* Sn(100)/WO$_{3}$(010) stack: ML-r2SCAN+rVV10 with HSE06 band edges electron barrier 0.01 eV
* Co(0001)/tetragonal zirconia-structured HfO$_{2}$(001) stack: ML-r2SCAN+rVV10 with HSE06 band edges electron barrier 1.94 eV
* TiN(001)/CaZrO$_{3}$(001) stack: ML-r2SCAN+rVV10 with HSE06 band edges electron barrier 1.17 eV
* Li(110)/SnO$_{2}$(110) stack: ML-r2SCAN+rVV10 with HSE06 band edges electron barrier -0.63 eV
* Zn(0001)/zinc blende-structured SiC(110) stack: ML-r2SCAN+rVV10 with HSE06 band edges electron barrier 0.56 eV
* Cu$_{3}$Au(111)/brookite-structured TiO$_{2}$(110) stack: ML-r2SCAN+rVV10 with HSE06 band edges electron barrier 0.43 eV
* Pt(001)/PbF$_{2}$(110) stack: ML-r2SCAN+rVV10 with HSE06 band edges electron barrier 3.22 eV
* Al(001) on NaF(001) (rock salt structure): ML-r2SCAN+rVV10 with HSE06 band edges electron barrier 2.99 eV
* Sb(0001)/Hf-terminated SrHfO$_{3}$(010) stack: ML-r2SCAN+rVV10 with HSE06 band edges electron barrier 3.36 eV
* Rh(111)/ScPO$_{4}$(100) stack: ML-r2SCAN+rVV10 with HSE06 band edges electron barrier 2.49 eV
* Rh(001)/tetragonal zirconia-structured ZrO$_{2}$(101) stack: ML-r2SCAN+rVV10 with HSE06 band edges electron barrier 2.27 eV
* Mo(110) on Bi2O3(−101) (bismite structure): ML-r2SCAN+rVV10 with HSE06 band edges electron barrier 1.19 eV